Machine-learning estimates, not calculations

hexagonal Ru(0001)/hexagonal WS2(0001); ML-predicted r2SCAN+rVV10 (remark: this method failed a lab check: work of separation); work per unit area to separate the interface into two free surfaces: 1.47 J m⁻²